Estimates, from a fitted model

# ML-estimated elastic constant C11 [gigapascals]; ML-estimated bulk modulus [GPa]; ML-estimated Debye temperature θ_D [kelvins]
CrCoSn is 210 120 345
PrRh4C12 is 240 150 407
Ti0.8V0.2 (Im-3m) is 130 100 284
NbNi2B2C is 400 250 522
BaNi(CO3)2 is 170 72 391
Lu2La0.8Ga is 80 55 177
Y2C5 is 200 100 389
Pt0.7Rh0.3 is 370 270 300
InGa2As3 (F-43m) is 100 68 296
Fe2.925Ca0.0729Ba0.0081Mg0.069Al1.9Ge3O12 is 290 180 614
ErIn5Co is 140 78 250
RuCO3 (R-3c) is 290 140 509
Tb2Ti2S7 is 130 90 333
Mg0.89Mn0.11O2H2 is 140 45 565
Li2.6As0.8Se0.2 is 73 35 447
Rb1.5K0.5NiO2 (I4/mmm) is 58 29 218
Mn0.56V2.24Ga (I4/mmm) is 220 150 436
Mn2.43Cr0.0188Fe0.4512Ca0.12Al1.98Si3O12 (Ia-3d) is 310 180 727
Ca(HS)2 (P-3m1) is 50 21 286
Ca0.94Tb0.06 is 28 19 220
Rb5CaMn2F15 is 48 29 253
Ti2B2O7 is 290 110 636
Mg0.12Fe0.88O is 240 160 488
Eu2TeO6 (P321) is 220 130 374
Hg0.94Mg0.06 is 53 33 85.0
Na2SeBr6 is 23 16 150
Yb5Tl3 is 58 37 144
Ca0.85Tb0.15 is 28 19 203
VI5 (P63/mmc) is 17 10 101
Fe1.25Ni2.75 is 240 180 453
ErTa2Fe10 is 240 180 380
mercury(I) hydride is 41 21 113